Neural-network predictions for materials that may not exist

Within ML-r²SCAN+rVV10 with HSE06 band edges, the Sn_{In} defect in chalcopyrite silver indium ditelluride (remark: further charges may be stable) is found to have a (+/0) defect level above the top of the valence band of 0.82 eV.
Within ML-r²SCAN+rVV10 with HSE06 band edges, the Br_{S} defect in WS₂ (tungsten(IV) sulfide) (R3m) (remark: further charges may be stable) is found to have a (+/0) defect level above the top of the valence band of 1.24 eV.